Estimates, from a fitted model

ML-estimated α_L [10⁻⁶ K⁻¹]:
Nb0.98V0.02NO0.89 (P21/c) 6.2
In1.3Cr0.7O3 (Pna21) 9.1
Mn1.2Fe0.8N0.636C0.204 13.3
Y2Ga4SiNi2O13 8.6
RbSmW2O8 10.5
Zn6Ti11Lu2O31 8.8
CaNiAs 16.0
Tc0.0455Fe2N0.8645 18.5
Mn2O 15.6
Fe2Sn0.0262C0.2358N0.658 17.2
Ca4.71Nd0.29P3O12F 12.6
Si2Ge3As6O25 6.7
Sr3N2 15.6
Sn2Sc2O7 8.3
Ti5Fe2O3 10.6
Fe1.21Rh0.79 9.8
PbHf3O8 5.6
Cs3LiMo2O8 30.2
HfCaF6 -1.5
IrLaO3F (P-62c) 10.6
Ca0.001Pb0.32CO3.679 27.0
Pb3Ru3Ta2O14 6.8
MnNa3H5 33.0
HfIr2Al 8.1